Values estimated by a neural network for possibly hypothetical materials (not simulated directly).

Hf2Ni3Sn2 (R3m) | ML-DFT-r2SCAN | ε2 at 633 nm: 17
TiCu3Te2Se2 (Cccm) | ML-DFT-r2SCAN | ε2 at 633 nm: 5